HgAs2SiTeSe3 (space group Cm) / ML-r2SCAN meta-GGA / electronic permittivity by r2SCAN 10.9
TlCeS2 (space group R3m) / ML-HSE06 hybrid DFT / electronic permittivity 6.00
LiBiI4 (space group P2/m) / ML-r2SCAN meta-GGA / electronic permittivity 5.53
CaMg3CdTe5 (space group P21) / ML-r2SCAN meta-GGA / electronic permittivity by r2SCAN 5.13
MgSrS2 (space group P3m1) / ML-HSE06 hybrid DFT / electronic permittivity 3.96
Ba6SrAs2N8 (space group Pbca) / ML-r²SCANh / electronic permittivity 5.30
SrHf4N6 (space group C2/m) / ML-r2SCAN meta-GGA / electronic permittivity by r2SCAN 7.39
KZnGa3P4 (space group P3m1) / ML-r2SCAN meta-GGA / electronic permittivity 8.5